Estimates, from a fitted model

# ML-estimated band-gap energy [eV]; ML-estimated thermal conductivity [W/(m K)]; ML-estimated formation enthalpy [eV atom⁻¹]; ML-estimated bulk modulus [GPa]; ML-estimated average volume per atom [Å³ per atom]
GdRb₃As₂Se₁.₆S₆.₄ = 2.1 0.79 -1.1 18.2 29.5
V0.05Rh0.95F3 = 2.2 4.35 -1.8 49.9 11.81
GaSe₀.₉₅S₀.₀₅ = 2.1 11.0 -0.9 33.0 24.2
Er₂Cd₀.₉Zn₀.₁S₄ = 2.5 2.68 -1.9 74 24.4
Rb₀.₁Tl₁.₉SiSe₃ = 1.8 0.389 -0.53 20.7 28.9
Mg₂Zr₂Ni₂P₂O₁₃ = 4.3 3.36 -2.8 127 11.16
Bi₂Cd₀.₀₅Mg₀.₉₅MnO₆ = 1.9 1.68 -1.8 113 12.27
I₂S₅Zn₆ = 3.0 1.77 -0.9 42.2 23.2
CsCdAsS4 = 2.7 0.90 -0.70 18.9 28.8
CsIn(SiSe₃)₂ = 2.4 0.65 -0.8 21.4 29.3
NaCd₄P₂.₉₄Ni₀.₀₆ (R3̄m, no. 166) = 1.1 2.11 -0.27 52 22.5
Sr₃Sn₀.₈Ge₀.₂Sb₂Te₈ = 0.39 0.391 -0.9 31.0 33.7
BN0.9758Se0.0242 = 5.5 157 -1.3 197 8.09
Yb2Ge4Cu2O13 = 3.5 4.00 -2.2 102 12.57
Cs₂CdS₂ (Ibam, no. 72) = 3.5 0.76 -1.2 20.7 34.5
Si₀.₈₅Sn₀.₁₅ = 0.79 21.8 0.01 86 21.7
ZnNiS₄N₄ = 2.1 3.24 0.18 24.4 19.05
Ba2Co0.1OSb2Zn1.9 = 0.67 1.12 -1.3 46.9 26.1
YCd₂AgS₄ = 2.1 1.23 -1.1 61 22.8
Er₀.₂₅Dy₀.₇₅TlS₂ = 2.0 1.04 -1.6 49.0 25.8
BiS₀.₉₂O₀.₀₈Br = 1.9 0.73 -0.61 27.3 26.2
KZrAgS₃ = 1.9 0.90 -1.4 40.1 23.0
TbO₆SbSr₂ = 4.0 2.60 -3.0 143 14.20
P₂Mo₃O₁₁ = 1.6 7.8 -2.2 100 11.96
Li₁.₉₂Na₀.₀₈ZrTeO₆ = 4.1 3.87 -2.4 127 10.76
Ir₀.₉₆Rh₀.₀₄AsS = 1.6 13.5 -0.70 183 16.06
Cs₂AgBiF₆ (Fm3̄m, no. 225) = 3.6 0.56 -2.4 43.9 20.3
Zn₁.₇Hg₀.₃GeSe₄ = 1.9 1.41 -0.59 44.8 24.1
MnTl4PbSe4 = 0.9 0.392 -0.47 28.0 28.5
Cs₃Ta₂Se₁₁ = 1.6 0.62 -0.9 14.7 32.7
DyGeBi2BrO6 = 2.9 1.25 -2.0 79 16.02
K₂Ge₂Zn₃S₈ = 3.2 1.45 -1.0 27.9 23.9